A fitted model's guesses for real and hypothetical materials.

Crystal & Method & Remark & n-type Schottky barrier [eV] \\
\hline
cubic NiAl(110) on cubic KZnF$_{3}$(110), lattice match 2 & ML-r2SCAN+rVV10 with HSE06 band edges & this method failed a lab check & 1.93 \\